Machine-learning estimates, not calculations

molybdenite (MoS<sub>2</sub>) (space group P6<sub>3</sub>/mmc), potassium-zinc pair (K<sub>Mo</sub>–Zn<sub>Mo</sub>)
functional: ML-predicted DFT-HSE06
E<sub>bind</sub> (positive = bound) for (K<sub>Mo</sub>-Zn<sub>Mo</sub>)<sup>×</sup> from K<sub>Mo</sub><sup>×</sup> + Zn<sub>Mo</sub><sup>×</sup>: 1.86 eV